Ga7Au(BF4)8 (1 0 0) surface (P1, no. 1) by ML-r²SCAN => surface energy 0.07 J m⁻²
Ba18Hf15Sb4Te2 (Pmmn, no. 59) by ML-HSE06 => estimated band-gap energy 0.00 eV
Ge–P–Te–Se glass (27 at.% Ge, 9 at.% P, 35 at.% Te and 29 at.% Se) by ML-r2SCAN with HSE06's shift (remark: a learned potential made the glass; this method failed a lab check) => estimated Tauc band gap 0.83 eV
PaPtGa (2 1 0) surface (F-43m, no. 216) by ML-r²SCAN => surface energy 1.45 J m⁻²
W (Im-3m), dilute Co solute by ML-r²SCAN => ΔH_sol (elemental solute reference) 1.19 eV
PtBi2/Ge(110) Schottky contact by ML-r²SCAN => specific interfacial energy 0.67 J m⁻²
ZrNi2Zn20 (Fd-3m, no. 227) by ML-r²SCAN => formation energy per atom -0.17 eV/atom
Ba6Si3Te4Se8 (Pnma, no. 62) by ML-r2SCAN+rVV10 => modulus of rigidity (G) 18.4 GPa
HfZrCuSi4 (1 3 1) surface (Cmcm, no. 63) by ML-r²SCAN => WF 4.35 eV
AuGa2/4H-SiC(000-1) Schottky contact by ML-r2SCAN with HSE06 band edges (remark: this method failed a lab check) => n-type SBH 2.32 eV
struvite-(K) (KMgPO4·6H2O) by ML-r2SCAN+rVV10 => estimated band-gap energy 5.48 eV
Co2MoSO3F6 (Pnma, no. 62) by ML-r2SCAN+U => effective mass of a hole (m*h) 13.6 m_0
Al3Sc(111) bonded to MgWO4(−111) by ML-r2SCAN+rVV10 with HSE06 band edges => n-type SBH 0.54 eV
PTO (PbTiO3) (I4/m, no. 87), interstitial H atom by ML-HSE06 (remark: further charges may be stable) => acceptor ionization energy (-/0) 3.39 eV
Mn8N (I4/mmm), (100) surface by ML-r²SCAN => surface energy 1.60 J m⁻²
CuBiTe2 (1 1 0) surface (I-42d, no. 122) by an ML model of the study of adsorption in HSE06 (starting from r2SCAN's structures) => energy of hydrogen adsorption with the Heyd–Scuseria–Ernzerhof (HSE06) functional 0.56 eV